Estimates, from a fitted model

Table. ML-estimated formation enthalpy [eV/atom].
HfY is -0.07
Bi₂V is -0.04
Rh₂Se₃ is -0.46
Cs₃Bi₀.₈₆Sb₁.₁₄Br₉ is -1.31
Cu₂Er₃Te₃Br₇ is -1.45
AlH2 is 0.00
Eu1.83Ta15O25.6F6.4 is -2.89
IrCo₂O₄ is -1.17
NaCu3SbS4 is -0.47
Ta₃DyO₉ is -3.30
KSmS₂O₈ is -2.37
NaTe₂NO₇ is -1.00
SnBa₃ is -0.50
EuSbO₄ is -2.57
CaH₄Br₂O₂ is -1.52
CaBe₁₃ is -0.07